Machine-learning estimates, not calculations

Fm-3m Pd(110) on Pm-3m NbIr3(110) by surrogate r²SCAN+rVV10 -> work of separation per unit area 6.1 J/m^2
NiS(02-21)/Co2AlSi2(0001) interface by surrogate r²SCAN+rVV10 -> work of separation per unit area 1.7 J/m^2